Formula	Symmetry	Case	Theory	Remark	Result
KZr3Te2	P4/mmm	-	ML-HSE06	-	estimated energy gap 0.00 eV
amorphous Si₁₅.₇In₁₅K₆.₃Al₂.₄O₆₀.₆	-	-	ML-r2SCAN	a learned potential made the glass	ε_s 8.7
CZGeSe	No. 121	-	ML-r2SCAN	-	average LTC at 300 K excluding isotope scattering, from r2SCAN Boltzmann transport calculations 6.8 W/(m K)
AgGa3As2Se2	P-4m2	Fe on Ga's site, in the growth that favours it most	ML-r2SCAN with HSE06 band edges	further charges may be stable	defect formation energy at mid-gap 0.72 eV
Ta7Nb	I4/mmm	-	ML-r2SCAN	-	intrinsic resistivity at 300 K 17.5 micro-ohm cm
LaSc₀.₂₅Ga₀.₇₅O₃/silver tantalate heterojunction, pseudomorphic on SrTiO₃(001)	-	-	an ML model of a dielectric-dependent hybrid + SOC	this method failed a lab check	conduction band offset (second layer relative to the first layer) -2.62 eV
NaPuMo₂O₈	No. 82	-	ML-r2SCAN+U	-	E_f -2.50 eV per atom
MgPdAl(112̄4) slab	No. 194	-	ML-PBEsol	-	workfunction 4.09 eV
Zn0.375Cd0.625Se/In0.6875Ga0.3125As on Si0.0625Ge0.9375(110)	-	-	ML-HSE06 + SOC	this method failed a lab check	conduction band offset (second layer relative to the first layer) -0.13 eV
Ga₀.₃₁₂₅In₀.₆₈₇₅As/Ga₀.₀₆₂₅Al₀.₉₃₇₅Sb heterojunction, pseudomorphic on In₀.₇₅Al₀.₂₅As(001)	-	-	ML-HSE06 + SOC	this method failed a lab check	conduction band offset (second layer relative to the first layer) 1.16 eV
amorphous Ti66Ba22Nb12 oxide	-	-	ML-r2SCAN+rVV10	a learned potential made the glass	material density 4.44 g/cc
SrBiO₃	No. 12	-	ML-GW (G0W0@r2SCAN)	-	estimated energy gap 1.16 eV
Yb7LuSi6Tc8F42	Cm	-	ML-r2SCAN	-	E_f -3.13 eV per atom
ML molybdenum diselenide/vanadium(110) interface	-	-	ML-r2SCAN+rVV10	-	unrelaxed separation energy per unit area 1.80 J m-2
CaAu8Zn4	I4/mmm	-	ML-r2SCAN	-	estimated energy gap 0.00 eV
Ca₂YGe₆	No. 71	-	ML-r2SCAN	-	plasma frequency 3.73 eV
LaSc₃O₆	No. 12	at T = 300 K	ML-r2SCAN+U	-	κ_L (isotopically pure) 6.2 W/(m K)
interface between largely disordered Y₃Ru and alumina	-	-	ML-r2SCAN	a learned potential made the glass	unrelaxed interfacial separation energy per unit area 4.18 J m-2
tungsten(110) bonded to rock salt-type sodium fluoride (110)	-	-	ML-r2SCAN+rVV10 with HSE06 band edges	-	electron injection barrier 2.53 eV
Al₁₂Ga₆Fe₅Cu	No. 99	-	ML-r2SCAN	-	shear modulus G 78 GPa
Al₀.₉₃₇₅Ga₀.₀₆₂₅As₀.₅P₀.₅/GaAs₀.₁₈₇₅P₀.₅Sb₀.₃₁₂₅ heterojunction, pseudomorphic on Si₀.₇₈₁₂₅Ge₀.₂₁₈₇₅(001)	-	-	ML-HSE06 + SOC	this method failed a lab check	conduction band offset (second layer relative to the first layer) 0.40 eV
Y₃ScMg₁₂	No. 123	-	ML-PBEsol	-	K_0 42.5 GPa
zinc(0001) bonded to scheelite-type hafnium germanate (001)	-	-	ML-r2SCAN+rVV10 with HSE06 band edges	-	electron injection barrier 1.32 eV
Ba₂AuMoS₆	No. 225	-	ML-HSE06	-	estimated energy gap 0.00 eV
Cd2Al2S5	P21	-	ML-r2SCANh	without LO-TO splitting	highest phonon wavenumber at q = 0 (without LO–TO splitting) 485 cm-1
sodium tetrafluoroaurate(III)	No. 140	(001) facet, from the bulk band edges	ML-HSE06	-	E_vac − E_VBM 8.83 eV
amorphous hafnium-yttrium-antimony-sulfur (29 at.% Hf, 12 at.% Y, 20 at.% Sb and 39 at.% S)	-	-	ML-r2SCAN+rVV10	a learned potential made the glass	energy of formation ΔE_f -1.28 eV per atom
copper(100)/rhombohedral germanium telluride (112̄0)	-	-	ML-r2SCAN+rVV10	this method failed a lab check	work of interfacial separation 1.67 J m-2
Sr9Eu4Np2Bi8O36	Pmma	(111) surface	ML-PBEsol	-	workfunction 4.48 eV
C2CoSi2	C2/m	Co and Si on each other's sites, charge: 0	ML-r2SCAN	-	ΔE for site exchange of a nearby atom pair 2.82 eV
Zr₆TaZn₅	No. 6	-	ML-r2SCAN	-	plasma frequency 2.26 eV
K₂Bi(IO₃)₅(100) slab	No. 39	from the bulk band edges	ML-HSE06	-	E_vac − E_VBM 7.21 eV